Machine-learning estimates for known or invented materials

the monolayer SnSe/Y(10-10) interface was studied in ML-r2SCAN+rVV10 with HSE06 band edges (remark: this method failed a lab check), where its E_c − E_F at the interface equals 0.7 eV.
the monolayer GeSe/Cd(10-10) interface was studied in ML-r2SCAN+rVV10 with HSE06 band edges (remark: this method failed a lab check), where its E_c − E_F at the interface equals 0.8 eV.
Within ML-r2SCAN+rVV10 with HSE06 band edges, the monolayer SnS2/Sb(01-12) interface (remark: this method failed a lab check) is found to have an E_c − E_F at the interface of 0.2 eV.
the monolayer InSe/Bi(01-12) interface was studied in ML-r2SCAN+rVV10 with HSE06 band edges (remark: this method failed a lab check), where its E_c − E_F at the interface equals 0.2 eV.
the monolayer Bi2Se3/Pd(100) interface was studied in ML-r2SCAN+rVV10 with HSE06 band edges (remark: this method failed a lab check), where its E_c − E_F at the interface equals -0.5 eV.
Within ML-r2SCAN+rVV10 with HSE06 band edges, the monolayer PtSe2/TaC(100) interface (remark: this method failed a lab check) is found to have an E_c − E_F at the interface of 0.6 eV.
Within ML-r2SCAN+rVV10 with HSE06 band edges, the monolayer ZrS2/CoSi2(110) interface (remark: this method failed a lab check) is found to have an E_c − E_F at the interface of 0.4 eV.
the monolayer BiOI/Ag(111) interface was studied in ML-r2SCAN+rVV10 with HSE06 band edges (remark: this method failed a lab check), where its E_c − E_F at the interface equals -0.6 eV.
Within ML-r2SCAN+rVV10 with HSE06 band edges, monolayer MoS2 on Td-WTe2 (remark: this method failed a lab check) is found to have an E_c − E_F at the interface of 0.5 eV.
Within ML-r2SCAN+rVV10 with HSE06 band edges, the monolayer SnSe/Al(110) interface (remark: this method failed a lab check) is found to have an E_c − E_F at the interface of 0.6 eV.
Within ML-r2SCAN+rVV10 with HSE06 band edges, monolayer WSSe (S side down) on Al(110) (remark: this method failed a lab check) is found to have an E_c − E_F at the interface of 0.3 eV.
the monolayer SnSe/ZrSiS interface was studied in ML-r2SCAN+rVV10 with HSE06 band edges (remark: this method failed a lab check), where its E_c − E_F at the interface equals 1.3 eV.
Within ML-r2SCAN+rVV10 with HSE06 band edges, the monolayer WSSe (Se side down)/Sb(0001) interface (remark: this method failed a lab check) is found to have an E_c − E_F at the interface of 0.8 eV.
Within ML-r2SCAN+rVV10 with HSE06 band edges, the monolayer SnSe2/HfTe2 interface (remark: this method failed a lab check) is found to have an E_c − E_F at the interface of 0.2 eV.
Within ML-r2SCAN+rVV10 with HSE06 band edges, the monolayer MoSi2N4/PdBi2 interface (remark: this method failed a lab check) is found to have an E_c − E_F at the interface of 0.2 eV.
Within ML-r2SCAN+rVV10 with HSE06 band edges, the monolayer MoSSe (S side down)/Al(110) interface (remark: this method failed a lab check) is found to have an E_c − E_F at the interface of 0.3 eV.
Within ML-r2SCAN+rVV10 with HSE06 band edges, the monolayer MoSSe (Se side down)/As(01-12) interface (remark: this method failed a lab check) is found to have an E_c − E_F at the interface of 0.8 eV.
the monolayer WSe2/ZrSiS interface was studied in ML-r2SCAN+rVV10 with HSE06 band edges (remark: this method failed a lab check), where its E_c − E_F at the interface equals 1.4 eV.
Within ML-r2SCAN+rVV10 with HSE06 band edges, monolayer WSSe (S side down) on Nb2CS2 (remark: this method failed a lab check) is found to have an E_c − E_F at the interface of 1.5 eV.
the monolayer SnSe2/Ru(10-11) interface was studied in ML-r2SCAN+rVV10 with HSE06 band edges (remark: this method failed a lab check), where its E_c − E_F at the interface equals 0.4 eV.
monolayer α-In2Se3 (tetrahedral In down) on NbS2 was studied in ML-r2SCAN+rVV10 with HSE06 band edges (remark: this method failed a lab check), where its E_c − E_F at the interface equals 1.4 eV.
the monolayer WSe2/Zn(10-10) interface was studied in ML-r2SCAN+rVV10 with HSE06 band edges (remark: this method failed a lab check), where its E_c − E_F at the interface equals 0.9 eV.
the monolayer phosphorene/VS2 interface was studied in ML-r2SCAN+rVV10 with HSE06 band edges (remark: this method failed a lab check), where its E_c − E_F at the interface equals 1.3 eV.
the monolayer Sb2Te3/Zr(0001) interface was studied in ML-r2SCAN+rVV10 with HSE06 band edges (remark: this method failed a lab check), where its E_c − E_F at the interface equals -0.1 eV.